Machine-learning estimates, not calculations

ML-predicted HSE06 gives a vacancy of In next to interstitial Fe in zinc-blende InP in F-43m (remark: shallow levels aren't counted) a +1/0 level, VBM-referenced of 0.13 eV. surrogate HSE06 gives a single S atom replacing C directly beside the F_C substitutional defect in 4H-SiC a binding energy (Fermi level at the valence band's top) of -2.06 eV. surrogate HSE06 gives the nearest-neighbour configuration of As at a site normally held by Mo and the O_S substitutional defect in bulk 2H-MoS2 a E_B (neutral) of 0.16 eV. ML-estimated HSE06 predicts that a Mg_In substitution beside Cl substituting for O in cubic In2O3 has a binding energy at E_F = mid-gap of 0.85 eV. ML-estimated HSE06 predicts that the Sn_Al-Sn_Al pair in alpha-Al2O3 in R-3c (remark: shallow levels aren't counted) has a E(0/-2) − E_VBM of 6.24 eV. estimated HSE06 gives La on the Sr sublattice with the Mn_Sr substitutional defect as its nearest neighbour in tetragonal SrTiO3 in I4/mcm a binding energy (positive if they attract) (La_Sr(+1) + Mn_Sr(+1) → La_Sr–Mn_Sr(+2)) of -0.02 eV. ML-predicted HSE06 predicts that the Fe_B-Cr_i pair in BN in F-43m (remark: shallow levels aren't counted) has a position of the +1/0 level above the VBM of 3.4 eV. ML-estimated HSE06 predicts that a La_W substitution paired with interstitial F in 2H-WSe2 in P63/mmc has a binding energy (positive if they attract) (La_W(-1) + F_i(-1) → La_W–F_i(-2)) of 0.2 eV.